Surrogate-model predictions

Compound & Space group & System & Method & Remark & Result \\
\hline
corundum (Al$_{2}$O$_{3}$) & - & $\mathrm{Sb_{Al}}$-$\mathrm{Ti_{Al}}$ & ML-estimated DFT-HSE06 & - & binding energy (positive = bound) for ($\mathrm{Sb_{Al}}$–$\mathrm{Ti_{Al}}$)$^{••}$ formed from $\mathrm{Sb_{Al}}^{••}$ + $\mathrm{Ti_{Al}}^{×}$ 0.15 eV \\
zinc blende SiGe & - & $\mathrm{Ag_{Si}}$-$\mathrm{Lu_{Ge}}$, alloy in an ordered configuration & surrogate DFT-HSE06 & shallow levels aren't counted & donor level (+/0) below E$_{c}$ 0.96 eV \\
monoclinic ZrO2 & P21/c & Be on Zr's site next to Sc on Zr's site & surrogate DFT-HSE06 & - & binding energy (positive = bound) for ($\mathrm{Be_{Zr}}$–$\mathrm{Sc_{Zr}}$)$^{•}$ formed from $\mathrm{Be_{Zr}}^{•}$ + $\mathrm{Sc_{Zr}}^{×}$ 1.01 eV \\
CaF2 & Fm-3m & Ta on Ca's site next to interstitial O & ML-predicted DFT-HSE06 & shallow levels aren't counted & acceptor level (0/-) above E$_{v}$ 6.3 eV \\
4H-SiC & P6$_{3}$mc & $\mathrm{P_{Si}}$-$\mathrm{Be_{i}}$ & estimated DFT-HSE06 & shallow levels aren't counted & transition level (3+/+) above E$_{v}$ 1.29 eV \\
wurtzite AlN & P63mc & Ge on Al's site next to Mn on Al's site & surrogate DFT-HSE06 & - & binding energy (positive = bound) for ($\mathrm{Ge_{Al}}$–$\mathrm{Mn_{Al}}$)$^{•}$ formed from $\mathrm{Ge_{Al}}^{•}$ + $\mathrm{Mn_{Al}}^{×}$ 0.06 eV \\
HfZrO4 & Pc & C on O's site next to interstitial K, an ordered alloy & ML-estimated DFT-HSE06 & - & binding energy (positive = bound) for Fermi energy at mid-gap -0.23 eV \\
Si & - & C hopping between interstitial positions, charge state -1 & ML-DFT-r2SCAN & - & migration barrier 0.5 eV \\
ordered zinc blende InGaAs$_{2}$ & - & Sn hopping between interstitial positions, charge state 0 & ML-estimated DFT-r2SCAN & - & migration barrier 0.55 eV \\
tetragonal SnO & - & $\mathrm{Sb_{Sn}}$-$\mathrm{Sr_{Sn}}$ & estimated DFT-HSE06 & - & binding energy (positive = bound) for Fermi energy at the valence band edge 0.02 eV \\
beta-Ga$_{2}$O$_{3}$ & - & $\mathrm{Ga_{O}}$-$\mathrm{Cr_{i}}$ & estimated DFT-HSE06 & shallow levels aren't counted & acceptor level (0/-) below E$_{c}$ 0.25 eV \\
Si2N2O & Cmc21 & Al on Si's site next to Ta on Si's site & ML-estimated DFT-HSE06 & shallow levels aren't counted & double acceptor level (-/2-) above E$_{v}$ 5.44 eV \\
HfSiO$_{4}$ & I4$_{1}$/amd & $\mathrm{K_{Si}}$-$\mathrm{H_{i}}$ & ML-estimated DFT-HSE06 & shallow levels aren't counted & double donor level (2+/+) above E$_{v}$ 0.99 eV \\
c-In$_{2}$O$_{3}$ & - & $\mathrm{Be_{In}}$-$\mathrm{H_{i}}$ & surrogate DFT-HSE06 & - & binding energy (positive = bound) for ($\mathrm{Be_{In}}$–$\mathrm{H_{i}}$)$^{×}$ formed from $\mathrm{Be_{In}}$′ + $\mathrm{H_{i}}^{•}$ 1.11 eV \\
beta-Si$_{3}$N$_{4}$ & P6$_{3}$/m & $\mathrm{Ca_{Si}}$-$\mathrm{Mg_{Si}}$ & ML-DFT-HSE06 & shallow levels aren't counted & triple acceptor level (2-/3-) above E$_{v}$ 2.44 eV \\
wurtzite ZnO & P63mc & Ga on Zn's site next to interstitial Co & ML-estimated DFT-HSE06 & shallow levels aren't counted & triple donor level (3+/2+) above E$_{v}$ 0.74 eV \\
AlAs & - & $\mathrm{Ta_{Al}}$-$\mathrm{Zr_{Al}}$ & ML-predicted DFT-HSE06 & - & binding energy (positive = bound) for ($\mathrm{Ta_{Al}}$–$\mathrm{Zr_{Al}}$)$^{×}$ formed from $\mathrm{Ta_{Al}}^{×}$ + $\mathrm{Zr_{Al}}^{×}$ 0.41 eV \\
diamond-cubic C & - & diffusion of C-site Sc via C vacancies, charge state -2 & ML-DFT-r2SCAN & - & migration barrier 7.33 eV \\
MgO & - & $\mathrm{Ti_{Mg}}$-$\mathrm{Cr_{i}}$ & estimated DFT-HSE06 & - & binding energy (positive = bound) for neutral pair from neutral constituents 0.85 eV \\
ferroelectric orthorhombic HfO$_{2}$ & - & substitutional Be on the Hf site complexed with a vanadium interstitial & estimated DFT-HSE06 & shallow levels aren't counted & transition level (3+/+) above E$_{v}$ 0.83 eV \\
2H-WS2 & P63/mmc & Be on W's site next to Cl on S's site & ML-estimated DFT-HSE06 & - & binding energy (positive = bound) for ($\mathrm{Be_{W}}$–$\mathrm{Cl_{S}}$)′′ formed from $\mathrm{Be_{W}}$′′′ + $\mathrm{Cl_{S}}^{•}$ 2.25 eV \\
BeO & P63mc & Zr migration by the vacancy mechanism, wurtzite, on Be's site, paired with a vacancy of Be, charge -2 & surrogate DFT-r2SCAN & - & migration barrier 2.47 eV \\
zinc blende BN & - & $\mathrm{Cl_{N}}$-$\mathrm{Li_{B}}$ & ML-DFT-HSE06 & shallow levels aren't counted & double donor level (2+/+) below E$_{c}$ 5.72 eV \\
ceria (CeO$_{2}$) & - & $\mathrm{N_{O}}$-$\mathrm{Cl_{i}}$ & surrogate DFT-HSE06 & shallow levels aren't counted & double acceptor level (-/2-) above E$_{v}$ 3.01 eV \\